Approximate values: calculated results with some random noise added.

In this work, the VBO (ZnS0.4375Te0.5625 relative to Cd0.75Mg0.25S) for ZnS0.4375Te0.5625/Cd0.75Mg0.25S on Cd0.75Mg0.25S(110) at the approximate HSE06 with spin–orbit coupling level is about 1.34 eV.
The approximate HSE06 value of the (+/0) defect level above the top of the valence band for the (Mg_In + Zr_In) complex in bixbyite indium(III) oxide is 0.29 eV.
In this work, the barrier height ΦBp for a TaAs (103)/SiGe (110) stack (remark: this method failed a lab check: a barrier's change between two metals on one substrate) at the approximate r2SCAN+rVV10 with HSE06 band edges level is 0.10 eV.
Note that the approximate r2SCAN with HSE06 band edges barrier height ΦBn for the VP/ZnO (10-10) interface (remark: this method failed its lab check) is about -0.39 eV.
As for the O-doped Mo Σ3(111) grain boundary (interstitial site 2), the energy of segregation per defect with approximate r2SCAN comes out at -2.28 eV.
Here the CBO (GaS relative to phosphorene) for the GaS/phosphorene vdW heterojunction is given by approximate r2SCAN+rVV10 with HSE06 band edges as about 0.26 eV.
System: the HfS2/MoS2 vdW heterojunction (remark: this method failed a lab check: barrier for holes); functional: approximate r2SCAN+rVV10 with HSE06 band edges; VBO (MoS2 relative to HfS2): 1.1 eV.
The short answer is that the approximate r2SCAN with HSE06 band edges barrier height ΦBp for Ga on AlGaN2(000-1) (remark: this method failed its lab check) is about 2.46 eV.
Turning to a substitutional N impurity (As or P site) at the In0.5Al0.5As/InP(001) interface (at a coverage of 1.43 × 10¹⁴ atoms cm⁻²), the approximate r2SCAN interface segregation energy with respect to a bulk-like site in In0.5Al0.5As amounts to 0.25 eV.
With the approximate r2SCAN functional, the upper-bound migration barrier for 3D percolation for diffusion of Ti-site Ge via Ti vacancies in rutile titania (4- charge state) works out to 2.42 eV.
Entry for diffusion of Ti-site vanadium via Ti vacancies in C54 titanium disilicide: approximate r2SCAN migration energy barrier along the [0 1 1] direction = about 4.11 eV.
With the approximate HSE06 functional, the metastable (+/0) defect level below the bottom of the conduction band for F_O in orthorhombic HfO2 (hafnia) (Pca2_1, No. 29) works out to about 1.3 eV.
With exchange and correlation described by approximate r2SCAN, the transfer energy from bulk Si to bulk Ge for Na as an interstitial at the interface of Ge on Si(111) (1.95×10¹⁴ per cm²) is -0.13 eV.
If approximate r2SCAN+rVV10 is used for the SrSnO3 (010)/MgO (100) interface, the resulting interfacial work of separation is about 2.64 J/m².
In this work, the E_mig for 3D diffusion for N interstitial migration in CdTe (cadmium telluride) (1+ charge state, unpaired electrons: 2) at the approximate HSE06 level is 0.26 eV.
According to approximate r2SCAN, the diffusional activation energy for diffusion of Ta-site Au via Ta vacancies in bcc tantalum metal equals 4.35 eV.
Property: metastable (0/-) defect level above the top of the valence band; system: the (S_O + Cu_i) complex in monoclinic hafnia (P2_1/c, No. 14) (remark: a level of S_O–Cu_i may be missing); approximate r2SCAN value: 3.71 eV.
